Estimates, from a fitted model

Each compound, then its ML-estimated bandgap [eV]
Y₂TeO₂ is 2.18
CoNi₂(VO₄)₂ is 1.96
tetragonal TmCr₀.₂Sc₀.₈Se₄ [I4₁/amd] is 0.74
NiZr₂S₁.₉₆O₀.₀₄N₂ is 1.17
LiSr₁₀YS₁₀Se₂ is 3.57
TbYO₃ is 5.41
Tl₄SiS₄ is 2.14
LiAlGa0.01B13.99 is 1.81